## La4InBiN (#63)
ML-r²SCAN+rVV10 results
largest principal plasma frequency: 2.21 eV

## Sr3NF3 (P21/m), (10-2) surface
ML-r2SCAN meta-GGA results
estimated band gap at the surface: 1.28 eV